Properties predicted by machine learning for known or invented materials (not first-principles results).

Formula & Functional & Remark & Work of separation [J/m²] \\
\hline
AgCuS(110) [Cmcm] grown on La$_3$TaO$_7$(100) [Cmcm], coincidence cell 3 & ML-r2SCAN+rVV10 & this method failed a lab check & 1.2 \\
AlInAs$_2$(001) [P-4m2] [zincblende (100)] grown on ZnTe(110) [F-43m] & ML-r2SCAN+rVV10 & this method failed a lab check & 0.5 \\